Estimated by a model fitted to DFT

* TaSe$_3$(10$\bar{2}$)/Mo$_3$Te$_4$(01$\bar{1}$2) interface: estimated r²SCAN+rVV10 ideal work of separation 0.3 J/m2
* YZn(110)/GeS(001) interface: estimated r²SCAN+rVV10 (remark: this method failed a lab check: work of separation) ideal work of separation 1.7 J/m2